ML-r2SCAN meta-GGA predicts that crystalline Mo3ZrN4 on amorphous ZrO2 with 7 O/nm² between them (remark: a learned potential made the glass) has a work of separation W_sep without relaxation of 3.8 J m-2.
ML-r2SCAN meta-GGA gives a Be3Sb gate on HfSiO4 (remark: a learned potential made the glass) a work of separation W_sep without relaxation of 1.4 J m-2.
ML-r2SCAN meta-GGA gives an AuCu gate on HfO2 (remark: a learned potential made the glass) a work of separation W_sep without relaxation of 0.9 J m-2.
ML-r2SCAN meta-GGA predicts that a W3Hf gate on SiO2 (remark: a learned potential made the glass) has a work of separation W_sep without relaxation of 2.5 J m-2.
ML-r2SCAN meta-GGA gives crystalline Ir3Os on amorphous HfO2 with 7 O/nm² between them (remark: a learned potential made the glass) a work of separation W_sep without relaxation of 1.7 J m-2.
ML-r2SCAN meta-GGA predicts that a crystalline ZrC gate on Al2O3, interfacial oxygen 2 nm⁻² (remark: a learned potential made the glass) has a work of separation W_sep without relaxation of 3.2 J m-2.
ML-r2SCAN meta-GGA predicts that a NiZn gate on HfO2 (remark: a learned potential made the glass) has a work of separation W_sep without relaxation of 1.2 J m-2.
ML-r2SCAN meta-GGA gives a crystalline TaPt gate on HfO2 (remark: a learned potential made the glass) a work of separation W_sep without relaxation of 3.5 J m-2.
ML-r2SCAN meta-GGA gives MgSc on amorphous ZrO2 (remark: a learned potential made the glass) a work of separation W_sep without relaxation of 3.4 J m-2.
ML-r2SCAN meta-GGA gives a NbRe gate on HfO2, interfacial oxygen 2 nm⁻² (remark: a learned potential made the glass) a work of separation W_sep without relaxation of 3.3 J m-2.
ML-r2SCAN meta-GGA gives a PtRu gate on ZrO2 (remark: a learned potential made the glass) a work of separation W_sep without relaxation of 1.8 J m-2.
ML-r2SCAN meta-GGA gives Ta3Mn on amorphous ZrO2 (remark: a learned potential made the glass) a work of separation W_sep without relaxation of 3.6 J m-2.
ML-r2SCAN meta-GGA gives Ti3Sn on amorphous ZrO2 (remark: a learned potential made the glass) a work of separation W_sep without relaxation of 3.1 J m-2.
ML-r2SCAN meta-GGA gives HfTi on amorphous HfO2 (remark: a learned potential made the glass) a work of separation W_sep without relaxation of 4.1 J m-2.
ML-r2SCAN meta-GGA predicts that Sr3Pd on amorphous Al2O3 (remark: a learned potential made the glass) has a work of separation W_sep without relaxation of 2.2 J m-2.
ML-r2SCAN meta-GGA gives a Mo3Ga gate on Al2O3, interfacial oxygen 7 nm⁻² (remark: a learned potential made the glass) a work of separation W_sep without relaxation of 2.0 J m-2.
ML-r2SCAN meta-GGA predicts that a Nb3Tl gate on Al2O3 (remark: a learned potential made the glass) has a work of separation W_sep without relaxation of 1.0 J m-2.
ML-r2SCAN meta-GGA predicts that a crystalline IrMo gate on ZrO2, interfacial oxygen 7 nm⁻² (remark: a learned potential made the glass) has a work of separation W_sep without relaxation of 2.8 J m-2.
ML-r2SCAN meta-GGA predicts that crystalline Mo3AlN4 on amorphous HfO2 (remark: a learned potential made the glass) has a work of separation W_sep without relaxation of 2.4 J m-2.
ML-r2SCAN meta-GGA predicts that a crystalline NbWC2 gate on ZrO2 (remark: a learned potential made the glass) has a work of separation W_sep without relaxation of 1.6 J m-2.
ML-r2SCAN meta-GGA predicts that a crystalline Ni3Al gate on HfO2 (remark: a learned potential made the glass) has a work of separation W_sep without relaxation of 1.8 J m-2.
ML-r2SCAN meta-GGA gives Ba3Au on amorphous ZrO2 (remark: a learned potential made the glass) a work of separation W_sep without relaxation of 2.6 J m-2.
ML-r2SCAN meta-GGA predicts that a W3Ni gate on HfO2 (remark: a learned potential made the glass) has a work of separation W_sep without relaxation of 2.8 J m-2.
ML-r2SCAN meta-GGA gives a crystalline Rh3Pt gate on HfO2, interfacial oxygen 2 nm⁻² (remark: a learned potential made the glass) a work of separation W_sep without relaxation of 1.7 J m-2.
ML-r2SCAN meta-GGA gives a Pt3Cd gate on ZrO2 (remark: a learned potential made the glass) a work of separation W_sep without relaxation of 1.3 J m-2.
ML-r2SCAN meta-GGA gives a crystalline Hf3VC4 gate on ZrO2 (remark: a learned potential made the glass) a work of separation W_sep without relaxation of 2.1 J m-2.
ML-r2SCAN meta-GGA gives a crystalline Ta3WN4 gate on Al2O3 (remark: a learned potential made the glass) a work of separation W_sep without relaxation of 1.1 J m-2.
ML-r2SCAN meta-GGA predicts that a crystalline OsRh gate on Al2O3 (remark: a learned potential made the glass) has a work of separation W_sep without relaxation of 1.3 J m-2.
ML-r2SCAN meta-GGA predicts that a crystalline WZrN2 gate on Al2O3 (remark: a learned potential made the glass) has a work of separation W_sep without relaxation of 1.3 J m-2.
ML-r2SCAN meta-GGA predicts that a Ba3Sn gate on HfO2 (remark: a learned potential made the glass) has a work of separation W_sep without relaxation of 2.3 J m-2.
ML-r2SCAN meta-GGA predicts that a Mo3Sc gate on SiO2 (remark: a learned potential made the glass) has a work of separation W_sep without relaxation of 2.7 J m-2.
ML-r2SCAN meta-GGA predicts that a Pt3W gate on Al2O3 (remark: a learned potential made the glass) has a work of separation W_sep without relaxation of 1.5 J m-2.